Machine-learning estimates, not calculations

crystal, functional, remark, work of separation [J/m²]
P63/mmc Mg(0001) on Fd-3m LaRh2(110), estimated r2SCAN+rVV10, -, 2.46
K₃P(101̄0) on a Ba₃SiO₅(110) substrate, estimated r2SCAN+rVV10, -, 0.89
Im-3m Cr(110) on Fd-3m LiGa(110), estimated r2SCAN+rVV10, -, 3
Na₂S(110) on a Si(110) substrate, estimated r2SCAN+rVV10, -, 0.96
BaAl₂O₄(0001) on a ZrCl₂(0001) substrate, estimated r2SCAN+rVV10, -, 0.24
WN(101̄0) on a HfB₂(112̄0) substrate, estimated r2SCAN+rVV10, -, 2.35
Nb₃Sn(111) on a TiGa₃(101) substrate, estimated r2SCAN+rVV10, -, 3.57
Ti(0001) on NiSi(111) (MnP structure), estimated r2SCAN+rVV10, "this method has passed no lab check, and failed one on pairs that react", 4.61
BaSnO₃(100) on a Ba₂CaWO₆(001) substrate, estimated r2SCAN+rVV10, -, 3.09
CdTe(100) on a KO(010) substrate, estimated r2SCAN+rVV10, -, 0.69
In(101) on a TiGe₂(010) substrate, estimated r2SCAN+rVV10, -, 1.39
Gd₃NbO₇(100) on a ScTaO₄(110) substrate, estimated r2SCAN+rVV10, -, 2.11